Surrogate-model predictions

Crystal	Symmetry	System	Theory	Remark	Result
rhombohedral perovskite AlLaO3	-	(Ga_{La}–Mg_{Al}) defect complex	ML-estimated DFT-HSE06	-	binding energy of the complex (Fermi level in the middle of the gap, positive = bound) 0.31 eV
β-Si3N4	P6_3/m, hexagonal	(Hf_{Si}–Zn_{Si}) defect complex	ML-DFT-HSE06	-	binding energy of the complex (Fermi level in the middle of the gap, positive = bound) 0.17 eV
o-HfO2	Pca2_1, orthorhombic	(K_{Hf}–O_{i}) defect complex	ML-predicted DFT-HSE06	shallow levels aren't counted	(0/-1) level relative to the valence band maximum 1.22 eV
4H-SiC	P63mc	Se on Si's site next to a vacancy of C	surrogate DFT-HSE06	shallow levels aren't counted	(-1/-2) level relative to the valence band maximum 3.05 eV
alpha-quartz SiO2	P3_221, trigonal	(Be_{Si}–Te_{O}) defect complex	estimated DFT-HSE06	-	binding energy of the complex (Be_{Si}^{0} + Te_{O}^{+1} -> (Be_{Si}–Te_{O})^{+1}, positive = bound) 5.63 eV
MgO	Fm-3m, cubic	(Sc_{Mg}–Sr_{Mg}) defect complex	ML-DFT-HSE06	-	binding energy of the complex (Fermi level at the conduction band minimum, positive = bound) 0.22 eV
Si2N2O	Cmc21	C on N's site next to P on N's site	ML-DFT-HSE06	shallow levels aren't counted	(0/-1) level relative to the valence band maximum 2.79 eV
α-Ge	-	(Mn_{i}–O_{i}) defect complex	ML-estimated DFT-HSE06	-	binding energy of the complex (Fermi level at the valence band maximum, positive = bound) 0.54 eV
zircon-type ZrSiO4	-	diffusion of interstitial Hf, 4+ charge state	ML-estimated DFT-r2SCAN	-	migration barrier 1.18 eV
c-Si	-	(As_{Si}–Mn_{i}) defect complex	ML-estimated DFT-HSE06	-	binding energy of the complex (As_{Si}^{+1} + Mn_{i}^{0} -> (As_{Si}–Mn_{i})^{+1}, positive = bound) 0.08 eV
rutile SnO2	P42/mnm	interstitial C next to interstitial Mn	ML-predicted DFT-HSE06	shallow levels aren't counted	(+1/0) level relative to the valence band maximum 2.62 eV
zinc blende InP	-	diffusion of interstitial Al, 3+ charge state	ML-DFT-r2SCAN	-	migration barrier 1.42 eV
w-AlN	-	(Sn_{Al}–v_{N}) defect complex	ML-estimated DFT-HSE06	shallow levels aren't counted	(-1/-2) level relative to the valence band maximum 4.76 eV
zircon-type HfSiO4	-	(Sc_{Hf}–W_{Si}) defect complex	ML-estimated DFT-HSE06	-	binding energy of the complex (Fermi level at the valence band maximum, positive = bound) 0.2 eV
zinc blende ZnS	-	(Cu_{Zn}–In_{Zn}) defect complex	ML-predicted DFT-HSE06	-	binding energy of the complex (neutral pair from neutral constituents, positive = bound) 2.85 eV
tetragonal GeO2	-	(K_{Ge}–H_{i}) defect complex	ML-estimated DFT-HSE06	shallow levels aren't counted	(+2/+1) level relative to the valence band maximum 0.35 eV
2H-MoS2	P63/mmc	Hf on Mo's site next to Ta on Mo's site	ML-DFT-HSE06	shallow levels aren't counted	(-2/-3) level relative to the valence band maximum 1.07 eV
hexagonal La2O3	P-3m1, trigonal	(C_{La}–O_{i}) defect complex	ML-predicted DFT-HSE06	shallow levels aren't counted	(-1/-3) level relative to the valence band maximum 4.27 eV
GaN	P63mc	Zr migration by the interstitial mechanism, wurtzite, charge +4	ML-predicted DFT-r2SCAN	-	migration barrier 1.68 eV
zinc blende ZnTe	-	diffusion of interstitial W, 3+ charge state	ML-DFT-r2SCAN	-	migration barrier 1.12 eV
rutile (TiO2)	-	(Lu_{Ti}–W_{Ti}) defect complex	ML-predicted DFT-HSE06	shallow levels aren't counted	(+1/0) level relative to the valence band maximum 2.7 eV
wurtzite ZnO	-	(Ca_{Zn}–Sr_{Zn}) defect complex	ML-estimated DFT-HSE06	-	binding energy of the complex (Ca_{Zn}^{0} + Sr_{Zn}^{0} -> (Ca_{Zn}–Sr_{Zn})^{0}, positive = bound) -0.09 eV
cubic GaAs	-	(Be_{Ga}–Ta_{Ga}) defect complex	ML-predicted DFT-HSE06	-	binding energy of the complex (Be_{Ga}^{-1} + Ta_{Ga}^{+2} -> (Be_{Ga}–Ta_{Ga})^{+1}, positive = bound) 0.52 eV
ZnGaInO4	P2/m, monoclinic	(Li_{Ga}–Mn_{In}) defect complex, ordered alloy	ML-estimated DFT-HSE06	-	binding energy of the complex (Li_{Ga}^{-1} + Mn_{In}^{0} -> (Li_{Ga}–Mn_{In})^{-1}, positive = bound) 0.56 eV
cubic Sc2O3	Ia-3	Hf on Sc's site next to K on Sc's site	ML-estimated DFT-HSE06	-	binding energy of the complex (neutral pair from neutral constituents, positive = bound) 4.23 eV
zinc blende Si0.5Ge0.5	-	(S_{Si}–H_{i}) defect complex, ordered alloy	surrogate DFT-HSE06	shallow levels aren't counted	(0/-1) level relative to the valence band maximum 1.01 eV
tetragonal SnO	-	diffusion of interstitial Ta, 4+ charge state	ML-DFT-HSE06	-	migration barrier 1.27 eV
monoclinic Ga2O3	-	(Cd_{Ga}–Ge_{Ga}) defect complex	surrogate DFT-HSE06	shallow levels aren't counted	(+2/+1) level relative to the valence band maximum 0.25 eV
ZrN	Fm-3m	Al migration by the vacancy mechanism, rock-salt, on N's site, paired with a vacancy of N	estimated DFT-r2SCAN	-	migration barrier 4.04 eV
tetragonal TiSrO3	I4/mcm, tetragonal	(Ga_{Ti}–Y_{Ti}) defect complex	surrogate DFT-HSE06	-	binding energy of the complex (neutral pair from neutral constituents, positive = bound) 0.3 eV
α-Al2O3	-	(As_{O}–Hf_{Al}) defect complex	surrogate DFT-HSE06	shallow levels aren't counted	(+6/+5) level relative to the valence band maximum 0.05 eV
bixbyite In2O3	-	(v_{In}–O_{i}) defect complex	ML-predicted DFT-HSE06	-	binding energy of the complex (v_{In}^{-3} + O_{i}^{0} -> (v_{In}–O_{i})^{-3}, positive = bound) 0.67 eV